Approximate values from a learned model for real and hypothetical materials (not calculations)

ML-HSE06 + spin-orbit coupling run on In0.625Al0.125Ga0.25Sb/indium antimonide interface on a (110) MgS0.5Te0.5 substrate (remark: this method failed a lab check) finished: conduction band offset (InSb relative to In0.625Al0.125Ga0.25Sb) = -0.2 eV
ML-HSE06 + spin-orbit coupling run on InAlAs (In content 87.5%)/In0.6875Al0.3125As0.875P0.125 interface on a (001) InP substrate (remark: this method failed a lab check) finished: conduction band offset (In0.6875Al0.3125As0.875P0.125 relative to In0.875Al0.125As) = 0.3 eV